Estimated by a model fitted to DFT

According to ML-estimated DFT-HSE06, P on the In site adjacent to W on the In site (P(In)–W(In)) in IGZO (space group P2/m, monoclinic) (an ordered alloy) (remark: shallow levels aren't counted) has a charge-state transition level (5+/4+) under the CBM of 1.28 eV.

At the ML-estimated DFT-HSE06 level, a Hf vacancy defect adjacent to an interstitial Cr atom (Vac(Hf)–Cr(i)) in baddeleyite-type hafnia (remark: shallow levels aren't counted) shows a charge-state transition level (0/-) under the CBM of 3.71 eV.

According to estimated DFT-HSE06, a substitutional Sb impurity adjacent to an interstitial K atom (Sb(C)–K(i)) in diamond (carbon) (remark: shallow levels aren't counted) has a charge-state transition level (2+/0) under the CBM of 0.85 eV.

At the surrogate DFT-HSE06 level, S on the C site adjacent to vanadium on the C site in 3C-silicon carbide (remark: shallow levels aren't counted) shows a charge-state transition level (3+/2+) under the CBM of 1.15 eV.

At the ML-DFT-HSE06 level, I on the O site adjacent to P on the Hf site (I(O)–P(Hf)) in HZO (space group Pc, monoclinic) (an ordered alloy) (remark: shallow levels aren't counted) shows a charge-state transition level (2-/3-) under the CBM of 0.31 eV.

According to ML-estimated DFT-HSE06, Sb on Al's site next to a vacancy of Al in theta-Al2O3 (space group C2/m) (remark: shallow levels aren't counted) has a charge-state transition level (-/3-) under the CBM of 1.44 eV.

According to surrogate DFT-HSE06, Mg on the W site adjacent to an interstitial F atom (Mg(W)–F(i)) in 2H-tungsten diselenide (remark: shallow levels aren't counted) has a charge-state transition level (0/-) under the CBM of 1.32 eV.

At the ML-DFT-HSE06 level, B on Si's site next to interstitial F in HfSiO4 (space group I41/amd) (remark: shallow levels aren't counted) shows a charge-state transition level (-/2-) under the CBM of 4.51 eV.